These calculated values have been blurred a little, so none is exact

Formula	Symmetry	Case	Functional	Remark	(-1/-3) level measured from the valence band maximum [eV]
monoclinic HfO2	P21/c	Sr atom occupying a Hf site next to an extra, interstitial Cu atom	approximate HSE06	the host may rearrange around Sr_Hf–Cu_i(-3)	5.27